Crystal & Space group & System & Theory & Remark & Result \\
\hline
Al₃Pd₂Sc & P4/mmm & - & ML-DFT (r2SCAN) & - & resistivity ρ at 300 K 15.2 μΩ cm \\
NaScO₂(101̄4) [R3̄m]/GaP(110) [F4̄3m] junction & - & - & ML-r²SCAN+rVV10 with HSE06 band edges & - & valence-band edge of NaScO₂ above that of GaP -2.07 eV \\
Sc2ZrZn6 & P6/mmm & neutral Zr vacancy, Zr-rich & ML-DFT-PBEsol & - & E_f 2.81 eV \\
junction between Al₀.₆₂₅In₀.₃₇₅P and InSb₀.₁₂₅As₀.₈₇₅ grown on InP(001) & - & - & ML-HSE06 + SOC & this method failed a lab check & valence-band edge of In₀.₃₇₅Al₀.₆₂₅P above that of InAs₀.₈₇₅Sb₀.₁₂₅ -0.86 eV \\